ML-r²SCAN with HSE06's shift predicts that Ge₃₆Ga₃₅Se₂₉ glass (remark: a learned potential made the glass; this method failed a lab check) has a predicted Eg (Tauc) of 0.84 eV.
ML-r²SCAN with HSE06's shift gives 23.1Al₂O₃–16.8B₂O₃–33.6SiO₂–26.6BaO glass (mol%) (remark: a learned potential made the glass; this method failed a lab check) a predicted Eg (Tauc) of 6.40 eV.
ML-r²SCAN with HSE06's shift predicts that 63.9Ta₂O₅–18SiO₂–11.5BaO–6.6ZrO₂ glass (mol%) (remark: a learned potential made the glass; this method failed a lab check) has a predicted Eg (Tauc) of 4.76 eV.
ML-r²SCAN with HSE06's shift gives 71.8HfO₂–14.7Ta₂O₅–13.5Al₂O₃ glass (mol%) (remark: a learned potential made the glass; this method failed a lab check) a predicted Eg (Tauc) of 5.00 eV.